Estimated by a model fitted to DFT

[ML-r2SCAN+rVV10] cubic LuRh2(100)/hexagonal BN(0001) interface (remark: this method failed a lab check: work of separation): work of separation (WoS) = 0.77 J m⁻²
[ML-r2SCAN+rVV10] trigonal BaMg2P2(0001)/GaSe(0001) [P63/mmc] interface: work of separation (WoS) = 0.35 J m⁻²